| crystal | symmetry | case | functional | remark | result |
|---|---|---|---|---|---|
| La4TaSSe2 | P2/m, #10 | - | ML-r2SCAN+rVV10 | - | plasma frequency 2.53 eV |
| Zn8Ni4S9O3 | P21, #4 | - | ML-r²SCAN | - | electronic permittivity 6.94 |
| BaCd2As2 | P-3m1, #164 | cadmium antisite on the barium site, under the most favorable growth conditions for the defect | ML-r2SCAN+rVV10 with HSE06 band edges | further charges may be stable | formation energy with Fermi level in mid gap 0.70 eV |
| CsYSnTe3 | C2, #5 | - | ML-r2SCAN+rVV10 | - | mean electron effective mass 0.52 m_e |
| 1L-antimonene supported on Ag (111) | - | - | ML-r2SCAN+rVV10 | - | unrelaxed work of separation 0.90 J/m² |
| CaYTaO5 | C2/c, #15 | - | ML-r²SCAN | - | static dielectric constant 25.7 |
| C11H13ON4Cl | P1, #1 | - | ML-r2SCAN+rVV10 | - | mean electron effective mass 5.9 m_e |
| amorphous Zn60Mg40 oxide | - | - | ML-r²SCAN | a learned potential made the glass | static dielectric constant 10.9 |
| Ti2NbC2N | P-3m1, #164 | - | ML-r²SCAN | without LO-TO splitting | highest zone-center phonon frequency 683 cm-1 |
| La2AlFeNi33 | R3m, #160 | - | ML-r²SCAN | - | phonon-limited resistivity at 300 K 22.3 μΩ cm |
| Zr3NbGaAuC2 | P42/mcm, #132 | - | ML-r²SCAN | - | estimated band gap 0.00 eV |
| hexagonal MoC (10-10)/trigonal Ta2C (0001) interface | - | - | ML-r2SCAN+rVV10 | this method failed a lab check | work of separation 6.43 J/m² |
| Sc2Cr7CoN10 | P63mc, #186 | - | ML-PBEsol | - | phonon-limited resistivity at 300 K 109 μΩ cm |
| In3SCl7 | P3m1, #156 | - | ML-r2SCAN+rVV10 | - | hole mass 6.1 m_e |
| AgInGe2Se6 | Cc, #9 | - | ML-r²SCAN | - | electronic permittivity by r2SCAN 6.86 |
| amorphous ZrO2 with a ZrSi3 overlayer | - | - | ML-r²SCAN | a learned potential made the glass; this method failed a lab check | effective work function 3.91 eV |